Wherever a method is named below, the value is a machine-learned estimate of what it would give, not a calculation or measurement. Some random noise has been added.

Going by ML-predicted r2SCAN meta-GGA, the dopant segregation energy (positive if the dopant prefers the semiconductor interior to every interface site) for the Zn_i defect at the Si (111) face beneath a layer of Pd₂Ge (Fe2P type) (remark: an idealized interface) should be -2.5 eV.
Our ML-predicted r2SCAN meta-GGA estimate of the interface segregation energy (referenced to the dopant inside the semiconductor, negative if the best interface site attracts it) for the Sb/Si (111) heterointerface hosting C substituting for Si (remark: an idealized interface) is about -0.3 eV.
In this work, the bulk-to-interface transfer energy (dopant energy at the best interface site minus that in the semiconductor) for a single Co interstitial at the interface that Ge (110) forms with MoSi₂ (MoSi2 type) (remark: an idealized interface) at the ML-predicted r2SCAN meta-GGA level is -1.80 eV.
For the Pd_i defect at the buried interface of amorphous HfTiO₄-covered Si (100) (remark: an idealized interface; a learned potential made the glass), the ML-predicted r2SCAN meta-GGA dopant segregation energy (positive if the dopant prefers the semiconductor interior to every interface site) is -0.2 eV.
What does ML-predicted r2SCAN meta-GGA give for the interfacial dopant segregation energy of an interstitial Zr atom at the buried interface of Ba-covered SiGe (110) (remark: an idealized interface)? -2.41 eV.
Within the ML-predicted r2SCAN meta-GGA approximation, the dopant segregation energy for interstitial B at the Ir₂Si (Co2Si type)/Si (111) interface (remark: an idealized interface) takes the value -3.7 eV.
